Machine-learning estimates

## Ru (0001) on a spinel-structured ZnAl2O4 (001) substrate
ML-r2SCAN+rVV10 results
remark: this method failed a lab check
ideal work of separation: 1.18 J/m²

## Na (110) on a Sr-terminated cubic perovskite-structured SrVO3 (001) substrate
ML-r2SCAN+rVV10 results
remark: this method failed a lab check
ideal work of separation: 0.54 J/m²

## CoAl (110) on a N-terminated TaN (11−21) (ε-TaN type) substrate
ML-r2SCAN+rVV10 results
remark: this method failed a lab check
ideal work of separation: 2.94 J/m²

## Rh (001) on a FeB-structured TiSi (110) substrate
ML-r2SCAN+rVV10 results
remark: this method failed a lab check
ideal work of separation: 4.91 J/m²